- triclinic iron hafnium oxide Fe3HfO7 (P-1): ML-DFT-r2SCAN estimated band gap with spin-orbit coupling 0.36 eV